Values estimated by a neural network (not first-principles results)

Formula  Functional  Remark  Electron Schottky barrier [eV]
Im-3m Ta(100) on P-3m1 SrZn2P2(0001)  ML-r2SCAN+rVV10 with HSE06 band edges  this method failed a lab check  0.52
hexagonal Sr(10-10)/trigonal SnSe2(0001) Schottky contact  ML-r2SCAN+rVV10 with HSE06 band edges  this method failed a lab check  0.06